# Surrogate-model predictions for real and hypothetical materials (not calculations)

ML-DFT-PBEsol run on tetragonal Au2NiSc (I-4m2) finished: ρ(300 K) = 10.1 micro-ohm cm
ML-DFT-r2SCAN run on Nb6Ag15B6N26 (C2/m) finished: ρ(300 K) = 68 micro-ohm cm
ML-DFT-r2SCAN run on hexagonal W7MnSe16 (P-6m2) finished: ρ(300 K) = 85 micro-ohm cm
ML-DFT-r2SCAN run on monoclinic Sr2Ge2Si (C2/c) finished: ρ(300 K) = 88 micro-ohm cm
ML-DFT-r2SCAN run on cubic FeRu3Si4 (Im-3m) finished: ρ(300 K) = 5.9 micro-ohm cm
ML-PBEsol + SOC run on tetragonal Zn2NbTi (P4/mmm) finished: ρ(300 K) = 19.9 micro-ohm cm
ML-DFT-r2SCAN run on rhombohedral GaCu2Ba2 (R-3m) finished: ρ(300 K) = 40.0 micro-ohm cm
ML-DFT-PBEsol run on tetragonal Ga4Ni3Y (P4/mmm) finished: ρ(300 K) = 15.7 micro-ohm cm